Calculated results with some random noise added

monoclinic HfO$_{2}$, Nb-on-Hf substitution adjacent to a C-on-O substitution; approximate hybrid DFT (HSE06); association energy (C$_\text{O}$′′ + Nb$_\text{Hf}^{×}$ ⇌ (C$_\text{O}$–Nb$_\text{Hf}$)′′, positive if bound): 1.03 eV
monoclinic ordered Hf$_{0.5}$Zr$_{0.5}$O$_{2}$ in No. 7, H interstitial defect adjacent to an Y-on-Hf substitution, ordered alloy; approximate hybrid DFT (HSE06); association energy (Y$_\text{Hf}$′ + H$_\text{i}^{•}$ ⇌ (Y$_\text{Hf}$–H$_\text{i}$)$^{×}$, positive if bound): 0.29 eV
monoclinic InGaZnO$_{4}$ in No. 10, H interstitial defect adjacent to a N-on-O substitution, ordered alloy; approximate hybrid DFT (HSE06); association energy (N$_\text{O}$′ + H$_\text{i}^{•}$ ⇌ (N$_\text{O}$–H$_\text{i}$)$^{×}$, positive if bound): 1.38 eV
zinc-blende ZnSe, N-on-Se substitution adjacent to a Li-on-Zn substitution; approximate hybrid DFT (HSE06); association energy (E$_{F}$ at midgap, positive if bound): -0.65 eV
wurtzite ZnO in No. 186, Si-on-Zn substitution adjacent to a N-on-O substitution; approximate hybrid DFT (HSE06); association energy (N$_\text{O}$′ + Si$_\text{Zn}^{••}$ ⇌ (N$_\text{O}$–Si$_\text{Zn}$)$^{•}$, positive if bound): 2.24 eV
zinc-blende InP in F-43m, Sn on In's site next to a vacancy of P; approximate hybrid DFT (HSE06); association energy (E$_{F}$ at the VBM, positive if bound): -0.11 eV
beta-Ga$_{2}$O$_{3}$, Si-on-Ga substitution adjacent to a Si-on-Ga substitution; approximate hybrid DFT (HSE06); association energy (Fermi level at the host's own trapped hole's level, positive if bound): 0.3 eV
alpha-Al2O3 in R-3c, La on Al's site next to Ti on Al's site; approximate hybrid DFT (HSE06); association energy (La$_\text{Al}^{×}$ + Ti$_\text{Al}^{•}$ ⇌ (La$_\text{Al}$–Ti$_\text{Al}$)$^{•}$, positive if bound): 0.35 eV